A fitted model's guesses for materials that may not exist.

With ML-DFT-r2SCAN, we obtain for the (001) BaFe₄KP₄ surface (No. 123) an adsorption energy of O by r2SCAN of -0.44 eV.
Calculations on the (010) surface of Cu5Zn3Te (Cmcm) with an ML model of the study of adsorption in HSE06 (starting from r2SCAN's structures) yield an adsorption energy of CO by HSE06 of -0.20 eV.
Calculations on the (010) Ir₃Sc₅Sn₅Y₃Zn₃ surface (No. 25) with ML-DFT-r2SCAN yield an adsorption energy of O by r2SCAN of -2.52 eV.
Calculations on the (20-1) surface of AgMgTi6V12 (C2/m) with ML-DFT-r2SCAN yield an adsorption energy of O by r2SCAN of -3.16 eV.
With ML-DFT-r2SCAN, we obtain for the (001) Li₆O₇V₂ surface (No. 2) an adsorption energy of N by r2SCAN of 2.07 eV.
With an ML model of the study of adsorption in HSE06 (starting from r2SCAN's structures), we obtain for the (112) CaGa₂Mg₂ surface (No. 139) an adsorption energy of H by HSE06 of -0.38 eV.
With ML-DFT-r2SCAN, we obtain for the (01-1) Ga₅Ge₃IrO₁₅ surface (No. 2) an adsorption energy of CH3 by r2SCAN of 0.03 eV.
Calculations on the (11-21) surface of K4Sr7Fe7As7O13 (P-62m) with ML-BEEF-vdW, on RPBE's structures yield an adsorption energy of CO by BEEF-vdW of -0.97 eV.
Calculations on the (101) Cu₃GaZn₂ surface (No. 123) with an ML model of the study of adsorption in HSE06+D4 (starting from r2SCAN's structures) yield an adsorption energy of O by HSE06+D4 of 0.52 eV.
Calculations on the (11-20) AlIrPtTi surface (No. 160) with an ML model of the study of adsorption in HSE06+D4 (starting from r2SCAN's structures) yield an adsorption energy of S by HSE06+D4 of -2.53 eV.
With an ML model of the study of adsorption in HSE06+D4 (starting from r2SCAN's structures), we obtain for the (10-2) Ca₃CePt₄ surface (No. 6) an adsorption energy of Cl by HSE06+D4 of -2.64 eV.
Calculations on the (010) surface of La2Si2O7 (Cmc21) with an ML model of the study of adsorption in HSE06+D4 (starting from r2SCAN's structures) yield an adsorption energy of OH by HSE06+D4 of 2.21 eV.
Calculations on the (013) surface of Zr5TaSb3 (Immm) with ML-DFT-r2SCAN yield an adsorption energy of COOH by r2SCAN of -2.93 eV.
With ML-DFT-r2SCAN, we obtain for the (010) HgNd₃Se₂ surface (No. 70) an adsorption energy of Cl by r2SCAN of -2.47 eV.
Calculations on the (011) GeIr surface (No. 62) with an ML model of the study of adsorption in HSE06+D4 (starting from r2SCAN's structures) yield an adsorption energy of CO by HSE06+D4 of -1.81 eV.
With ML-RPBE, we obtain for the (11-20) surface of Sc4Sb3Te (P63/mmc) an adsorption energy of H by RPBE of -0.45 eV.